Approximate values from a learned model for materials that may not exist (not first-principles results).

We ran ML-r2SCAN on ScNiRhZn (space group F-43m) and found that its ωp is 4.1 eV.
When Sr2AlSiS5 (space group Cmc21) is calculated with ML-r2SCAN, the ωp is 2.1 eV.
We ran ML-r2SCAN on ErTiSi (space group P4/nmm) and found that its ωp is 2.7 eV.
When Ba3Y3CuPt5 (space group Pmn21) is calculated with ML-r2SCAN, the ωp is 2.6 eV.
When AsSb (space group R-3m) is calculated with ML-r²SCAN+rVV10, from the Fermi surface, the mean plasma energy ħω_p is 2.2 eV.
When Zr2CuGa3 (space group Fmmm) is calculated with ML-r2SCAN, the ωp is 3.4 eV.
When Hf3Zr3FeAl2 (space group P-62m) is calculated with ML-r2SCAN, the ωp is 3.2 eV.
When Ba2NiScPO3 (space group P4/nmm) is calculated with ML-r2SCAN, the ωp is 2.5 eV.
When NiIn4Ca3 (space group Pm-3m) is calculated with ML-r2SCAN, the ωp is 4.9 eV.
When Pt6C5O (space group C2/m) is calculated with ML-r2SCAN, the ωp is 4.3 eV.
When Ag3Sc4Al2 (space group C2/m) is calculated with ML-r2SCAN, the ωp is 2.6 eV.
We ran ML-r2SCAN on CaCuPdAs2 (space group I4mm) and found that its ωp is 4.4 eV.
When Sc6Si2BiSe3 (space group C2/m) is calculated with ML-r2SCAN, the ωp is 3.0 eV.
When Sr5Au2Zn (space group I4/mcm) is calculated with ML-r2SCAN, the ωp is 2.3 eV.
When V3Sc2Zn (space group Cmmm) is calculated with ML-r2SCAN, the ωp is 2.1 eV.
When Sc5Rh2Zn (space group Fmm2) is calculated with ML-r2SCAN, the ωp is 2.2 eV.